Learned estimates of DFT results for known or invented materials (not calculations).

When AuSn₄(001)/AgInTe₂(001) is calculated with ML-r²SCAN+rVV10 (remark: this method failed a lab check), the interface separation energy is 0.78 J/m². When Mo₂B(211)/LaZn(110) is calculated with ML-r²SCAN+rVV10 (remark: this method failed a lab check), the interface separation energy is 3.18 J/m². We ran ML-r²SCAN+rVV10 on I-42d ZnSnAs2(110) on Cmcm BaCu4S3(011) (remark: this method failed a lab check) and found that its interface separation energy is 0.87 J/m². We ran ML-r²SCAN+rVV10 on hexagonal C(0001)/Ta₅N₆(101̄0) (remark: this method failed a lab check) and found that its interface separation energy is 1.17 J/m². We ran ML-r²SCAN+rVV10 on Cmcm YSi(010) on R-3m Bi4Se3(0001) (remark: this method failed a lab check) and found that its interface separation energy is 1.47 J/m². When Hf₂S(101̄0)/Cu₃VSe₄(100) is calculated with ML-r²SCAN+rVV10 (remark: this method failed a lab check), the interface separation energy is 1.36 J/m². When Bi₂O₂S(110)/Ir(111) is calculated with ML-r²SCAN+rVV10 (remark: this method failed a lab check), the interface separation energy is 1.43 J/m². When Ni₃Sn₄(001)/rock-salt CoN(100) is calculated with ML-r²SCAN+rVV10 (remark: this method failed a lab check), the interface separation energy is 1.86 J/m². When CaF₂(111)/rhombohedral Al₂O₃(0001) is calculated with ML-r²SCAN+rVV10 (remark: this method failed a lab check), the interface separation energy is 1.14 J/m². We ran ML-r²SCAN+rVV10 on Ir₂Si(010)/BaCu₂O₂(100) (remark: this method failed a lab check) and found that its interface separation energy is 1.85 J/m². We ran ML-r²SCAN+rVV10 on δ-NbN(100)/Bi₄Ge₃O₁₂(100) (remark: this method failed a lab check) and found that its interface separation energy is 1.64 J/m². We ran ML-r²SCAN+rVV10 on Zr₅Si₃(101̄0)/AgI(111)B (remark: this method failed a lab check) and found that its interface separation energy is 2.11 J/m². We ran ML-r²SCAN+rVV10 on CuTe(001)/tetragonal Y₂Si₂O₇(001) (remark: this method failed a lab check) and found that its interface separation energy is 0.35 J/m². When Cu₃Al(001)/AlN(112̄0) is calculated with ML-r²SCAN+rVV10 (remark: this method failed a lab check), the interface separation energy is 1.80 J/m². When Ag(100)/Y₂GeO₅(201̄) is calculated with ML-r²SCAN+rVV10 (remark: this method failed a lab check), the interface separation energy is 0.76 J/m². We ran ML-r²SCAN+rVV10 on AgInS₂(101)/Na₃Sb(0001) (remark: this method failed a lab check) and found that its interface separation energy is 0.84 J/m². When MgS(100)/AgGaTe₂(110) is calculated with ML-r²SCAN+rVV10 (remark: this method failed a lab check), the interface separation energy is 0.25 J/m². When hexagonal MoTe₂(0001)/MoSe₂(0001) is calculated with ML-r²SCAN+rVV10 (remark: this method failed a lab check), the interface separation energy is 0.33 J/m². We ran ML-r²SCAN+rVV10 on SrCO₃(100)/KDyS₂(101̄4) (remark: this method failed a lab check) and found that its interface separation energy is 0.63 J/m². When R-3m LiRhO2(0001) on Pmc21 AlGaN2(100) [wurtzite (11-20)] is calculated with ML-r²SCAN+rVV10 (remark: this method failed a lab check), the interface separation energy is 1.33 J/m². We ran ML-r²SCAN+rVV10 on Cr₃C₂(001)/BaSnO₃(110) (remark: this method failed a lab check) and found that its interface separation energy is 2.90 J/m². We ran ML-r²SCAN+rVV10 on Cu₂CdSiTe₄(001)/MoSe₂(0001) (remark: this method failed a lab check) and found that its interface separation energy is 0.34 J/m². When ScSb(100)/Ba₂MgWO₆(100) is calculated with ML-r²SCAN+rVV10 (remark: this method failed a lab check), the interface separation energy is 1.28 J/m². When Pd₁₃Te₃(100)/PtGe(001), fit 2 is calculated with ML-r²SCAN+rVV10 (remark: this method failed a lab check), the interface separation energy is 2.80 J/m².